Estimates for ideal, clean interfaces

Cr2AlC(10-10)/HfH2(101) interface by ML-predicted r2SCAN+rVV10 => work of separation 1.8 J/m²
ScGe(010)/Ti2AlN(10-10) interface by ML-predicted r2SCAN+rVV10 => work of separation 1.3 J/m²
TiSb2(101)/MgF2(110) interface by ML-predicted r2SCAN+rVV10 (remark: this method failed a lab check: work of separation) => work of separation 0.5 J/m²
Zr5Al3C(0001)/FeNi3(111) interface by ML-predicted r2SCAN+rVV10 => work of separation 3.8 J/m²
P41212 MgAs4(100) on Ibam SiS2(010) by ML-predicted r2SCAN+rVV10 => work of separation 0.2 J/m²
Pt3Te4(0001)/Nd(0001) interface by ML-predicted r2SCAN+rVV10 => work of separation 2 J/m²
Nb2AlC(0001)/TiB2(10-12) interface by ML-predicted r2SCAN+rVV10 => work of separation 4.5 J/m²
tetragonal YSi2(103)/TbMg(100) interface by ML-predicted r2SCAN+rVV10 => work of separation 2.6 J/m²
LaN(100)/NaCl(110) interface by ML-predicted r2SCAN+rVV10 => work of separation 0.4 J/m²
FeB(210)/NaBr(100) interface by ML-predicted r2SCAN+rVV10 (remark: this method failed a lab check: work of separation) => work of separation 0.6 J/m²
MoN(10-10)/HoS(100) interface by ML-predicted r2SCAN+rVV10 => work of separation 2.5 J/m²
Ccce AuSn4(010) on Fd-3m HfW2(111) by ML-predicted r2SCAN+rVV10 => work of separation 3.7 J/m²
CoSi2(111)/Pt(100) interface by ML-predicted r2SCAN+rVV10 => work of separation 4.5 J/m²
Nb(111)/Ti2AlC(0001) interface by ML-predicted r2SCAN+rVV10 => work of separation 3.8 J/m²
SnSe2(0001)/YPO4(100) interface by ML-predicted r2SCAN+rVV10 => work of separation 0.3 J/m²
LuPd(111)/Sc2Si2O7(010) interface by ML-predicted r2SCAN+rVV10 (remark: this method failed a lab check: work of separation) => work of separation 2.1 J/m²
PdCoO2(0001)/HfTe2(0001) interface by ML-predicted r2SCAN+rVV10 => work of separation 2.1 J/m²
Y3Ge5(011)/Tc(10-10) interface by ML-predicted r2SCAN+rVV10 => work of separation 3.4 J/m²
I4/mcm TiSb2(110) on F-43m ZnSe(110) by ML-predicted r2SCAN+rVV10 (remark: this method failed a lab check: work of separation) => work of separation 0.8 J/m²
WN(10-10)/RuAl(110) interface by ML-predicted r2SCAN+rVV10 => work of separation 3.1 J/m²
P4/mmm MnPd(110) on I4/mmm Pt2Si(112) by ML-predicted r2SCAN+rVV10 => work of separation 3.3 J/m²
P63/mmc Ti2GaN(0001) on Pm-3m HoTl(100) by ML-predicted r2SCAN+rVV10 => work of separation 3.4 J/m²
Ru(0001)/cubic ZrO2(110) interface by ML-predicted r2SCAN+rVV10 (remark: this method failed a lab check: work of separation) => work of separation 1.7 J/m²
Mo3Si(100)/ferroelectric orthorhombic HfO2(110) interface by ML-predicted r2SCAN+rVV10 (remark: this method failed a lab check: work of separation) => work of separation 2.5 J/m²